ML estimates (not first-principles results)

| compound | space group | method | Debye temperature [K] |
|---|---|---|---|
| In2SbTe4 | R-3m, no. 166 | ML-r2SCAN | 140 |
| MgZr2Pd | P4mm | ML-r2SCAN | 314 |
| BaMg6In2 | P4/mmm, no. 123 | ML-r2SCAN | 277 |
| Si2BP | Cc | ML-r2SCAN | 826 |
| HgIn2S4 | I-4 | ML-r2SCAN+rVV10 | 199 |
| CsScTe2 | I-4m2, no. 119 | ML-r2SCAN+rVV10 | 145 |
| Cu9Al4 | P-43m, no. 215 | ML-r2SCAN | 465 |
| Zr2CMo2 | Pmc21 | ML-r2SCAN+rVV10 | 432 |
| Sr2CaSn4Ga3 | P-4m2, no. 115 | ML-r2SCAN | 148 |
| RbSbV2O8 | Pnma, no. 62 | ML-r2SCAN | 324 |
| Zr3N | Pmmn | ML-r2SCAN | 410 |
| Ba2La4Co9Ge5As5 | I-4m2 | ML-r2SCAN | 317 |
| ScRhNi2Al4 | Amm2, no. 38 | ML-r2SCAN | 484 |
| CoPt15 | P2/m, no. 10 | ML-r2SCAN | 261 |
| ZrPd5Zn4 | P4/mmm | ML-r2SCAN | 300 |
| WZrO | P3m1, no. 156 | ML-r2SCAN | 420 |
| Ti2RuSb3 | P6_3/mmc, no. 194 | ML-r2SCAN | 330 |
| Y2PdCuAl4 | Pm-3m, no. 221 | ML-r2SCAN | 429 |
| V3SiCd6 | Pnma | ML-r2SCAN+rVV10 | 284 |
| Ta13Si2 | P-1 | ML-r2SCAN | 287 |
| Ca3MnC4 | Pnma | ML-r2SCAN | 464 |
| Ta4CuSi | I422, no. 97 | ML-r2SCAN | 411 |
| MnRhAsO | P4/nmm | ML-r2SCAN+rVV10 | 280 |
| La2Ni2TeP | P-6m2, no. 187 | ML-r2SCAN | 282 |
| Cu3Sn4Rh3 | Fm-3m, no. 225 | ML-r2SCAN | 260 |
| CaCu2InSi | Imm2, no. 44 | ML-r2SCAN | 319 |
| Pt2RhGe | P4/mmm, no. 123 | ML-r2SCAN | 320 |
| PdTeSe4 | C2/m | ML-r2SCAN+rVV10 | 186 |
| Gd2AuIn6Si4 | R-3m | ML-r2SCAN | 240 |
| MgSc5Zr3 | P6_3/mcm, no. 193 | ML-r2SCAN | 342 |
| Ni3Mg3PdZn2 | P-62m, no. 189 | ML-r2SCAN | 364 |
| BaCaPt2Si2 | P-3m1 | ML-r2SCAN | 224 |